Surrogate-model predictions

At the ML-HSE06 level, the P-on-Zr substitution as a nearest neighbour of P on the Zr sublattice in monoclinic ZrO2 shows a neutral complex dissociation energy of 1.92 eV.

At the ML-predicted HSE06 level, N on O's site next to Si on O's site in θ-Al2O3 (space group C2/m) shows a pair binding energy (N_O(+1) + Si_O(+4) → N_O–Si_O(+5)) of 1.21 eV.

At the ML-HSE06 level, S on O's site next to Sc on Hf's site in polar orthorhombic HfO2 shows a charge-conserving binding energy for S_O(-2) + Sc_Hf(-1) → S_O–Sc_Hf(-3) of 0.1 eV.

According to estimated HSE06, Ru substituting for Si with a single Cl atom replacing Si as its nearest neighbour in 4H-SiC has a complex binding energy, Cl_Si(+1) + Ru_Si(+1) → Cl_Si–Ru_Si(+2) of 0.49 eV.

At the ML-HSE06 level, Au on Si's site next to Au on Si's site in diamond cubic Si (space group Fd-3m) shows a fixed-charge binding energy for Au_Si(0) + Au_Si(0) → Au_Si–Au_Si(0) of 1.57 eV.